Task: estimate the ML-r2SCAN+rVV10 result for Rh(111) on Ta2O5(110) (B-type pentoxide structure) (remark: this method failed a lab check).
Answer: work of separation W$_{sep}$ 1.41 J/m^2

Q: What does ML-r2SCAN+rVV10 give for CuPd(110) on KCl(001) (rock salt structure) (remark: this method failed a lab check)?
A: The work of separation W$_{sep}$ is 0.52 J/m^2.

Task: estimate the ML-r2SCAN+rVV10 result for Na(110) on Y2O3(110) (bixbyite structure) (remark: this method failed a lab check).
Answer: work of separation W$_{sep}$ 0.64 J/m^2

Task: estimate the ML-r2SCAN+rVV10 result for the molybdenum(110)–Co-ended FeSi-structured cobalt monosilicide (111) interface (remark: this method failed a lab check).
Answer: work of separation W$_{sep}$ 4.50 J/m^2

Q: What does ML-r2SCAN+rVV10 give for Pb(111) on LiNbO3(11−20) (lithium niobate structure) (remark: this method failed a lab check)?
A: The work of separation W$_{sep}$ is 0.36 J/m^2.

Q: What does ML-r2SCAN+rVV10 give for Ba(110) on Si2N2O(110) (sinoite structure) (remark: this method failed a lab check)?
A: The work of separation W$_{sep}$ is 2.07 J/m^2.

Q: What does ML-r2SCAN+rVV10 give for the iron(110)–β-YF3-structured yttrium fluoride (010) interface (remark: this method failed a lab check)?
A: The work of separation W$_{sep}$ is 0.56 J/m^2.

Task: estimate the ML-r2SCAN+rVV10 result for the strontium(111)–orthorhombic perovskite-structured calcium titanate (100) interface (remark: this method failed a lab check).
Answer: work of separation W$_{sep}$ 1.41 J/m^2

Task: estimate the ML-r2SCAN+rVV10 result for the tin(100)–rock salt-structured potassium chloride (110) interface (remark: this method failed a lab check).
Answer: work of separation W$_{sep}$ 0.26 J/m^2

Q: What does ML-r2SCAN+rVV10 give for the cobalt(0001)–B-type pentoxide-structured tantalum pentoxide (110) interface (remark: this method failed a lab check)?
A: The work of separation W$_{sep}$ is 1.30 J/m^2.

Task: estimate the ML-r2SCAN+rVV10 result for Ca(111) on Al2O3(0001) (corundum structure) (remark: this method failed a lab check).
Answer: work of separation W$_{sep}$ 1.61 J/m^2

Task: estimate the ML-r2SCAN+rVV10 result for the titanium aluminide (101)–rock salt-structured niobium nitride (001) interface (remark: this method failed a lab check).
Answer: work of separation W$_{sep}$ 2.59 J/m^2

Task: estimate the ML-r2SCAN+rVV10 result for the tin(100)–rock salt-structured magnesium oxide (001) interface (remark: this method failed a lab check).
Answer: work of separation W$_{sep}$ 0.43 J/m^2

Q: What does ML-r2SCAN+rVV10 give for the palladium(111)–Zr-ended orthorhombic perovskite-structured calcium zirconate (010) interface (remark: this method failed a lab check)?
A: The work of separation W$_{sep}$ is 1.50 J/m^2.

Task: estimate the ML-r2SCAN+rVV10 result for the platinum(111)–CrB-structured vanadium monoboride (111) interface (remark: this method failed a lab check).
Answer: work of separation W$_{sep}$ 4.81 J/m^2

Q: What does ML-r2SCAN+rVV10 give for the Cu$_3$Au(111)–rutile-structured magnesium fluoride (100) interface (remark: this method failed a lab check)?
A: The work of separation W$_{sep}$ is 0.34 J/m^2.

Task: estimate the ML-r2SCAN+rVV10 result for the vanadium(110)–rock salt-structured niobium carbide (001) interface (remark: this method failed a lab check).
Answer: work of separation W$_{sep}$ 4.06 J/m^2

Task: estimate the ML-r2SCAN+rVV10 result for the yttrium(0001)–scheelite-structured calcium tungstate (001) interface (remark: this method failed a lab check).
Answer: work of separation W$_{sep}$ 2.09 J/m^2

Task: estimate the ML-r2SCAN+rVV10 result for the iridium(111)–Hf-ended aluminium diboride-structured hafnium diboride (0001) interface (remark: this method failed a lab check).
Answer: work of separation W$_{sep}$ 6.30 J/m^2

Q: What does ML-r2SCAN+rVV10 give for the potassium(110)–olivine-structured beryllium aluminate (100) interface (remark: this method failed a lab check)?
A: The work of separation W$_{sep}$ is 1.04 J/m^2.

Q: What does ML-r2SCAN+rVV10 give for the magnesium(0001)–wurtzite-structured aluminum nitride (11−20) interface (remark: this method failed a lab check)?
A: The work of separation W$_{sep}$ is 1.25 J/m^2.

Q: What does ML-r2SCAN+rVV10 give for Ru(0001) on TiO2-ended SrTiO3(001) (cubic perovskite structure) (remark: this method failed a lab check)?
A: The work of separation W$_{sep}$ is 1.83 J/m^2.

Q: What does ML-r2SCAN+rVV10 give for Ti(0001) on Al-ended Ta2AlC(0001) (211 MAX structure) (remark: this method failed a lab check)?
A: The work of separation W$_{sep}$ is 4.16 J/m^2.

Q: What does ML-r2SCAN+rVV10 give for Fe(110) on Y2SiO5(−111) (X2 oxyorthosilicate structure) (remark: this method failed a lab check)?
A: The work of separation W$_{sep}$ is 1.40 J/m^2.

Task: estimate the ML-r2SCAN+rVV10 result for Ce(111) on SrF2(111) (fluorite structure) (remark: this method failed a lab check).
Answer: work of separation W$_{sep}$ 0.64 J/m^2

Task: estimate the ML-r2SCAN+rVV10 result for the sodium(110)–lithium niobate-structured lithium niobate (11−20) interface (remark: this method failed a lab check).
Answer: work of separation W$_{sep}$ 0.82 J/m^2

Q: What does ML-r2SCAN+rVV10 give for Be(0001) on Ca-ended CaZrO3(010) (orthorhombic perovskite structure) (remark: this method failed a lab check)?
A: The work of separation W$_{sep}$ is 1.21 J/m^2.

Q: What does ML-r2SCAN+rVV10 give for the gallium(010)–antifluorite-structured lithium oxide (111) interface (remark: this method failed a lab check)?
A: The work of separation W$_{sep}$ is 0.38 J/m^2.

Task: estimate the ML-r2SCAN+rVV10 result for the platinum(001)–Ti-ended Mn5Si3-structured pentatitanium trisilicide (0001) interface (remark: this method failed a lab check).
Answer: work of separation W$_{sep}$ 5.41 J/m^2

Q: What does ML-r2SCAN+rVV10 give for the iron(110)–orthorhombic perovskite-structured strontium hafnate (001) interface (remark: this method failed a lab check)?
A: The work of separation W$_{sep}$ is 1.78 J/m^2.

Task: estimate the ML-r2SCAN+rVV10 result for the gallium(010)–zircon-structured hafnium silicate (101) interface (remark: this method failed a lab check).
Answer: work of separation W$_{sep}$ 1.11 J/m^2

Q: What does ML-r2SCAN+rVV10 give for the calcium(001)–rock salt-structured titanium carbide (001) interface (remark: this method failed a lab check)?
A: The work of separation W$_{sep}$ is 1.48 J/m^2.